Estimated by a model fitted to DFT

According to ML-estimated r²SCAN+rVV10, P6/mmm YB2(10-10) on Fd-3m ZrW2(110) has a work of separation of 6.37 J/m^2.
According to ML-estimated r²SCAN+rVV10, a SrO (100)/BaSnF6 (10-10) junction has a work of separation of 0.51 J/m^2.
According to ML-estimated r²SCAN+rVV10, the Pb (001)/B-terminated aluminium diboride-structured TaB2 (0001) interface (remark: this method has passed no lab check, and failed one on pairs that react) has a work of separation of 1.29 J/m^2.
According to ML-estimated r²SCAN+rVV10, a ThRh3 (100)/ilmenite-type CaSnO3 (10-14) junction (remark: this method failed a lab check: work of separation) has a work of separation of 1.95 J/m^2.